ML-r2SCAN meta-GGA predicts that CsZnAsTe₃ (#11) has an orientation-averaged linear expansion coefficient α(300 K) of 23 ×10⁻⁶ K⁻¹.
ML-r2SCAN, quasi-harmonic to first order predicts that Zr₃Mn₂Al₆Ge₈Au₂ (#162) has a mean linear thermal expansion coefficient at 300 K from r2SCAN of 12 ×10⁻⁶ K⁻¹.
ML-r2SCAN, quasi-harmonic to first order gives LiAlSi (#155) a mean linear thermal expansion coefficient at 300 K from r2SCAN of 14 ×10⁻⁶ K⁻¹.
ML-r2SCAN meta-GGA predicts that U₂Fe₂C₃ (#12) has an orientation-averaged linear expansion coefficient α(300 K) of 7 ×10⁻⁶ K⁻¹.
ML-r2SCAN, quasi-harmonic to first order predicts that Ti₂GeNi₃ (#51) has a mean linear thermal expansion coefficient at 300 K from r2SCAN of 11 ×10⁻⁶ K⁻¹.
ML-r2SCAN+rVV10, quasi-harmonic to first order gives wurtzite-derived Zn₂PN₃ a mean linear thermal expansion coefficient at 300 K from r2SCAN of 5 ×10⁻⁶ K⁻¹.
ML-r2SCAN meta-GGA gives LaMo₂Ge₂C (#123) an orientation-averaged linear expansion coefficient α(300 K) of 8 ×10⁻⁶ K⁻¹.
ML-r2SCAN, quasi-harmonic to first order predicts that ScNbO₄ (#198) has a mean linear thermal expansion coefficient at 300 K from r2SCAN of 4 ×10⁻⁶ K⁻¹.
ML-r2SCAN meta-GGA gives Hf9Sc3InN7 (Pm-3m) an orientation-averaged linear expansion coefficient α(300 K) of 7 ×10⁻⁶ K⁻¹.
ML-r2SCAN meta-GGA gives NiAg₇P₂₄ (#204) an orientation-averaged linear expansion coefficient α(300 K) of 11 ×10⁻⁶ K⁻¹.
ML-r2SCAN meta-GGA predicts that GaF3 (R-3c) has an orientation-averaged linear expansion coefficient α(300 K) of 20 ×10⁻⁶ K⁻¹.
ML-r2SCAN meta-GGA gives MgPtO3 (P21/c) an orientation-averaged linear expansion coefficient α(300 K) of 7 ×10⁻⁶ K⁻¹.